Estimates, from a fitted model

compound | ML-estimated elastic constant c44 [GPa]
Ge0.93Sn0.07: 55
Fe5As3: 33.1
Ni2LuP2C: 76